1. Ba4Ni4SiO3(PO4)(P2O7)3 (space group P1): ML-r²SCAN+U estimated energy band gap 0.4 eV
2. Rb2HgB9S9 (space group P-1): ML-DFT-r2SCAN m_h* 4 m_0
3. indium arsenide/In0.9375Ga0.0625As0.1875P0.8125 heterojunction, pseudomorphic on InAs(001): ML-HSE06+SOC (remark: this method failed a lab check) conduction-band offset (In0.9375Ga0.0625As0.1875P0.8125 minus InAs) 0.4 eV
4. B0.8Nb0.2O1.7 gate dielectric on 4H-SiC: ML-r²SCAN with hybrid band edges (remark: a learned potential made the glass; this method failed a lab check) conduction-band offset (B0.8Nb0.2O1.7 minus 4H-SiC) 1.1 eV
5. Pm-3m HoTl(110) on Pnnm RuAs2(010): ML-r²SCAN+rVV10 with HSE06 band edges (remark: this method failed a lab check; 4f levels left out) n-type Schottky barrier height 0.0 eV
6. (010) TaPtTe2 surface (space group Pmna): ML-RPBE energy of adsorption of OOH (GGA-RPBE) 4.6 eV
7. In8Te12S3 (space group C2/c): ML-DFT-r2SCAN average LTC at 300 K excluding isotope scattering, from r2SCAN Boltzmann transport calculations 0.7 W m⁻¹ K⁻¹
8. interface between Mg3Be and hafnium silicate, with 2 interfacial O atoms per nm²: ML-DFT-r2SCAN (remark: a learned potential made the glass) unrelaxed work of separation 1.8 J/m2
9. Fr2CsAlH6 (space group Pnma): ML-DFT-r2SCAN m_h* 1.8 m_0
10. BSBr (space group P212121), neutral V_Br defect, at the Br-rich extreme: ML-r²SCAN+rVV10 E_form 3.0 eV
11. La3Co2(AlN)2N (space group I4/mmm): ML-DFT-r2SCAN heat of formation -1.0 eV atom⁻¹
12. CaPtO3(001) deposited on zinc fluoride (100): ML-r²SCAN+rVV10 with HSE06 band edges valence-band offset (CaPtO3 minus ZnF2) 3.1 eV